Values estimated by a neural network for known or invented materials (not first-principles results).

[ML-r2SCAN+rVV10] Ag(001) on YF3(010) (β-YF3 structure) (remark: this method failed a lab check): work of separation = 0.38 J/m²
[ML-DFT-r2SCAN] Mg3RuIn2 (No. 194), Mg–Ru antisite pair, charge: 0: energy to exchange two nearby atoms = 1.21 eV
[ML-DFT-r2SCAN] TeCaNiH4 (No. 198): mean electron effective mass = 1.91 electron masses
[ML-DFT-HSE06] Hg3In6MgGd2Se10 (No. 147): estimated band gap = 0.60 eV
[ML-r2SCAN+rVV10] ZnNaRbBr4 (No. 11): estimated band gap = 4.20 eV
[ML-DFT-r2SCAN] Mg3Ca2H2Si2O8 (No. 14), absolute temperature 300 K: isotopically pure lattice thermal conductivity = 3.4 W/(m K)
[an ML model of a dielectric-dependent hybrid+SOC] Y0.5Bi0.5ScO3/Sr0.5Ca0.5Sn0.25Ti0.75O3 on SrZr0.75Sn0.25O3(001) (remark: this method failed a lab check): hole barrier from the first layer into the second = 0.68 eV
[ML-DFT-r2SCAN] InGeSb (No. 216): bulk modulus = 46.7 GPa
[ML-DFT-r2SCAN] a-Si0.43La0.34Al0.23O1.715 (remark: a learned potential made the glass): estimated gap with tail states = 4.45 eV
[ML-r2SCAN with HSE06 band edges] Si(001) contacted by YIr2, with interfacial W (remark: this method failed a lab check): electron barrier = 0.49 eV
[ML-r2SCAN+U] MoScMnO4 (No. 158), absolute temperature 300 K: isotopically pure lattice thermal conductivity = 9.1 W/(m K)
[ML-DFT-r2SCAN] YAs on AlSb(001): interface energy = 0.70 J/m²